Crystal	Symmetry	Case	Theory	Median mean free path (MFP) of heat-conducting phonons [nm]
rhombohedral UTl₃Cr₂InBr₁₅	R32, No. 155	at 300 K	ML-r²SCAN+U+rVV10	6.8
triclinic Sr₄Ru₄S₁₁	P1, No. 1	at 300 K	ML-r2SCAN meta-GGA	10.6
rhombohedral CaNi₃(CO₃)₄	R32, No. 155	at 300 K	ML-r²SCAN+U	7.2
monoclinic CdAlGeAs₃	C2, No. 5	at 300 K	ML-r²SCAN+rVV10	241
Cu2MgGeSe4	I-42m	at 300 K	ML-r2SCAN meta-GGA	129
monoclinic AgScO₂	P2₁/m, No. 11	at 300 K	ML-r²SCAN+rVV10	38
orthorhombic CsLaZnSe₃	Cmcm, No. 63	at 300 K	ML-r²SCAN+rVV10	10.7
MgH2P2O7	C2/c	at 300 K	ML-r2SCAN meta-GGA	25.2
orthorhombic Tl₈Si₄Se₃S₉	Imma, No. 74	at 300 K	ML-r²SCAN+rVV10	5.2
monoclinic Tb₂Mn(SO₄)₂(OH)₄	P2₁/c, No. 14	at 300 K	ML-r2SCAN meta-GGA	19.5
cubic Cs₂LaPuO₆	Fm-3m, No. 225	at 300 K	ML-r2SCAN meta-GGA	20.2
tetragonal RbMnAs	P4/nmm, No. 129	at 300 K	ML-r²SCAN+rVV10	27.5